# ML estimates (not first-principles results)

## Ge2ON2 (space group No. 44), 300 K
ML-r²SCAN results
lattice thermal conductivity in 100 nm grains: 28.4 W/(m K)

## C26H20N2S6 (space group No. 2)
ML-r²SCAN+rVV10 results
distance to the next valence band: 0.537 eV

## Co8Mg16YSr3 (space group No. 65)
ML-r²SCAN results
elastic constant (C13): 28 GPa

## InRh3Sc2 (space group No. 166)
ML-r²SCAN results
bulk over shear modulus: 2.93

## AgLaSrS3 (space group No. 11), 300 K
ML-r²SCAN+rVV10 results
median free path (heat carriers): 24.4 nm

## LaY7Mg8In24Ni8 (space group R3m)
ML-r²SCAN results
interband ε2 (1 eV): 40.9

## SbSnVBr6 (space group P312)
ML-r²SCAN+U+rVV10 results
distance to the next conduction band of its spin: 0.40 eV

## Zn2MgF6 (space group No. 136)
ML-r²SCAN results
hole density of states mass: 6.8 m_e